Estimates from a network trained on simulations for materials that may not exist.

Q: What does ML-r2SCAN meta-GGA give for a Co2Si/InAs(110) Schottky junction?
A: The interface energy is 1.54 J/m².

Task: estimate the ML-r2SCAN+rVV10 with HSE06 band edges result for the Pb(111)/PbO(001) interface.
Answer: electron barrier height 0.85 eV